Rough figures, taken from calculations and perturbed at random.

Estimated metastable charge-state transition level (0/+) under the CBM for the B–F complex (B_Si–F_C) in 4H-SiC (approximate HSE06): 1.98 eV.
In the approximate HSE06 description of the Nb–S complex (Nb_Hf–S_O) in monoclinic HfO2 (remark: a level of Nb_Hf–S_O may be missing), the metastable charge-state transition level (4+/5+) under the CBM is about 3.8 eV.
Checked the approximate HSE06 metastable charge-state transition level (2-/-) under the CBM for N on O's site next to interstitial H in cubic Y2O3 (Ia-3) and got about 2.1 eV.
The metastable charge-state transition level (4+/5+) under the CBM for the C–Li complex (C_O–Li_i) in monoclinic HfO2 (remark: C_O–Li_i(+5) may not be converged), according to approximate HSE06, is 3.16 eV.
Estimated metastable charge-state transition level (-/0) under the CBM for the F–N complex (F_O–N_O) in cubic Y2O3 (approximate HSE06): about 0.0 eV.
Estimated metastable charge-state transition level (0/+) under the CBM for the As–Ge complex (As_Si–Ge_Si) in quartz (SiO2) (P3221) (approximate HSE06): about 3.65 eV.
[approximate HSE06] The metastable charge-state transition level (6+/7+) under the CBM for the C–vacancy complex (C_O–V_O) in HfZrO4 (Pc, ordered mixed crystal) (remark: the host may rearrange around C_O–v_O(+6); C_O–v_O(+6) may not be converged) is 3.95 eV.
Next is N on O's site in anatase TiO2 (I41/amd), where approximate HSE06 puts the metastable charge-state transition level (5+/6+) under the CBM at 3.3 eV.
Modelling the Be–Cd complex (Be_Ga–Cd_Ga) in alpha-GaN (remark: the host may rearrange around Be_Ga–Cd_Ga(+1)) with approximate HSE06, one finds that the metastable charge-state transition level (0/+) under the CBM is about 2.51 eV.
Approximate HSE06 puts the metastable charge-state transition level (-/0) under the CBM for the Mg–Ti complex (Mg_Hf–Ti_Hf) in HfO2 (Pca21) (remark: the host may rearrange around Mg_Hf–Ti_Hf(0)) at about 4.41 eV.
For the metastable charge-state transition level (+/2+) under the CBM of the W–O complex (W_In–O_i) in InGaZnO4 (P2/m, ordered mixed crystal), approximate HSE06 yields 1.9 eV.
Q: What is the approximate HSE06 metastable charge-state transition level (+/2+) under the CBM for the Al–vacancy complex (Al_Ga–V_O) in InGaZnO4 (P2/m, ordered mixed crystal)? A: -0.22 eV.
For a system consisting of F on O's site next to P on Si's site in Si2N2O (Cmc21), the approximate HSE06 metastable charge-state transition level (2-/-) under the CBM is about 1.73 eV.
Note that the approximate HSE06 metastable charge-state transition level (0/+) under the CBM for the F–H complex (F_O–H_i) in HfZrO4 (Pc, ordered mixed crystal) is 3.04 eV.
When the N–Ti complex (N_O–Ti_Ga) in beta-Ga2O3 (C2/m) (remark: N_O–Ti_Ga(+4) may not be converged) is treated with approximate HSE06, the metastable charge-state transition level (3+/4+) under the CBM is 3.57 eV.
The approximate HSE06 metastable charge-state transition level (2-/-) under the CBM for Ca on Al's site next to Ge on Al's site in α-Al2O3 (R-3c) is about 2.46 eV.
Approximate HSE06 predicts the metastable charge-state transition level (+/2+) under the CBM for the Cl–Cl complex (Cl_Te–Cl_Te) in zinc-blende ZnTe to be about 0.99 eV.
Going by approximate HSE06, the metastable charge-state transition level (3+/4+) under the CBM for As on N's site next to B on Ga's site in wurtzite GaN (P63mc) (remark: As_N–B_Ga(+4) may not be converged) should be 2.3 eV.
